Surrogate-model predictions

LaCd(100) deposited on tantalum digermanide (10-10)
functional: surrogate r²SCAN+rVV10
work of separation W_sep: 2.8 J/m^2

P63/mcm Hf5Ge3(10-10) on Fm-3m MgSe(100)
functional: surrogate r²SCAN+rVV10
remark: this method failed a lab check: work of separation
work of separation W_sep: 1.7 J/m^2

germanium(100) deposited on terbium nitride (100)
functional: surrogate r²SCAN+rVV10
work of separation W_sep: 1.2 J/m^2

niobium phosphide (001) deposited on tantalum(110)
functional: surrogate r²SCAN+rVV10
work of separation W_sep: 4.9 J/m^2

manganese bismuth (10-10) deposited on scandium tantalate (110)
functional: surrogate r²SCAN+rVV10
remark: this method failed a lab check: work of separation
work of separation W_sep: 0.3 J/m^2

Fm-3m YH2(110) on P-4m2 CdZnTe2(100) [zincblende (110)]
functional: surrogate r²SCAN+rVV10
remark: this method failed a lab check: work of separation
work of separation W_sep: 1 J/m^2

RbHoSe2(10-14) deposited on TaRuSb(110)
functional: surrogate r²SCAN+rVV10
work of separation W_sep: 1.1 J/m^2

Fm-3m Ir(110) on Pa-3 RuTe2(110)
functional: surrogate r²SCAN+rVV10
remark: this method failed a lab check: work of separation
work of separation W_sep: 3.1 J/m^2